# ML estimates for materials that may not exist (not first-principles results)

K2Zn3S4 [Ibam] / ML-r²SCAN / largest gap in the phonon spectrum 17 1/cm